La2ZnSn2 (space group C2/m); ML-r2SCAN; ΘD: 250 K
Y2SiCr3 (space group Pmm2); ML-r2SCAN; ΘD: 358 K
YCoPdSi2 (space group I-4m2); ML-r2SCAN; ΘD: 470 K
K2Mn(NH2)4 (space group P21); ML-r2SCAN; ΘD: 330 K
TiW7 (space group Im-3m); ML-r2SCAN; ΘD: 368 K
Ba8Bi3AsSe2 (space group P21212); ML-r2SCAN; ΘD: 162 K
PaTe3 (space group P21/m); ML-r²SCAN+rVV10; ΘD: 161 K
ZrV5CuReAuC3 (space group Imm2); ML-r2SCAN; ΘD: 500 K
Ba2Ti3MnGe4 (space group P-4m2); ML-r2SCAN; ΘD: 315 K
Co(H2PO2)Cl·H2O (space group Pbca); ML-r²SCAN+U; ΘD: 377 K
BaMg2SiGe (space group I4mm); ML-r2SCAN; ΘD: 367 K
Lu2Hf2O7 (space group Fd-3m); ML-r2SCAN; ΘD: 458 K
SrGa2TiO6 (space group C2/c); ML-r2SCAN; ΘD: 382 K
SrAuAl4Ge2 (space group R-3m); ML-r2SCAN; ΘD: 349 K
Rb2Li2SiSe4 (space group P42/mcm); ML-r²SCAN+rVV10; ΘD: 211 K
PbSi2B2O8 (space group P-1); ML-r2SCAN; ΘD: 547 K